Rough figures, taken from calculations and perturbed at random

1. ferroelectric orthorhombic HfO2, strontium on the hafnium site: approximate HSE06 (remark: the host may rearrange around Sr_Hf(+1)) E(+/0) - E_VBM 0.59 eV